Machine-learning estimates, not calculations

Formula & Method & Remark & Ideal work of separation [J/m2] \\
\hline
P4/mbm Nb3B2(100) on P63/mmc NiSb(10-11) & ML-estimated r²SCAN+rVV10 & - & 4.5 \\
CaCrO$_4$ (110)/PtS (110) junction & ML-estimated r²SCAN+rVV10 & - & 0.6 \\
DyH$_2$ (110)/Zn (0001) junction & ML-estimated r²SCAN+rVV10 & - & 1.4 \\
TiO2-ended BaTiO$_3$ (001) (cubic perovskite type)–Tl (0001) interface & ML-estimated r²SCAN+rVV10 & this method failed a lab check: a work of adhesion's change between two substrates & 0.7 \\
ScPt$_3$ (100)/Pd$_3$Sn (111) junction & ML-estimated r²SCAN+rVV10 & - & 3.3 \\
W$_5$Si$_3$ (110)/Mo$_3$Te$_4$ (01-12) junction & ML-estimated r²SCAN+rVV10 & - & 1.8 \\
BeS (111)A/PbTi$_3$O$_7$ (001) junction & ML-estimated r²SCAN+rVV10 & - & 1.1 \\
PtGe$_2$ (101)/Ba$_2$ZnN$_2$ (101) junction & ML-estimated r²SCAN+rVV10 & this method failed a lab check: work of separation & 1 \\
LaMg$_3$ (111)/Ru (10-11) junction & ML-estimated r²SCAN+rVV10 & - & 3.4 \\
P63/mmc Os(0001) on Fm-3m LiF(100) & ML-estimated r²SCAN+rVV10 & this method failed a lab check: work of separation & 0.4 \\
Dy$_2$O$_3$ (110)/ZnTiO$_3$ (10-14) junction & ML-estimated r²SCAN+rVV10 & - & 1.9 \\
BaMoO$_3$ (111)/RuO$_2$ (100) junction & ML-estimated r²SCAN+rVV10 & - & 3.6 \\